# Predictions of a model fitted to DFT for materials that may not exist (not first-principles results)

Within ML-r²SCAN+rVV10, RuBr2Cl2 in Cmmm is found to have a magnon energy bandwidth of 47 meV.
Within ML-r²SCAN, Zn$_{2}$Ga$_{3}$ in C2/m is found to have a Debye temp. of 195 K.